These calculated values have been blurred a little, so none is exact

Crystal & Case & Functional & (3+/2+) triple donor level above the valence band [eV] \\
\hline
AlN (aluminum nitride) & interstitial N (N(i)) & approximate HSE06 hybrid DFT & 0.2 \\